## YGe₃Zn₂ (P6/mmm)
ML-r²SCAN results
minimum unscreened plasma frequency: 4.2 eV

## CaAu₂Ge₂ (I4/mmm)
ML-r²SCAN results
imaginary part of the dielectric constant due to interband transitions at 0.5 eV: 22

## hexagonal LiO (10-10)/tetragonal LaOF (100) interface, coincidence cell 3
ML-r²SCAN+rVV10 results
smallest cross-interface atomic separation: 1.9 Å

## WMo₂O₆ (P4₂/mnm)
ML-r²SCAN+rVV10 shifted to the HSE06 gap results
birefringence at a wavelength of 589 nm: 0.3

## SrO₂Ge₆ (P6/mmm)
ML-r²SCAN results
imaginary part of the dielectric constant due to interband transitions at 1 eV: 6

## Li₂Al₂GeS₆ (C2)
ML-r²SCAN results
maximum thickness-mode electromechanical coupling coefficient k_t²: 1.0 %

## Ti₃SiNi₂Al₃ (P-62m)
ML-r²SCAN results
optical reflectivity R at 450 nm: 51 %

## ScMg₂ZrRu₂Au₂ (P-4m2)
ML-r²SCAN results
SOC-corrected formation energy: -0.5 eV/atom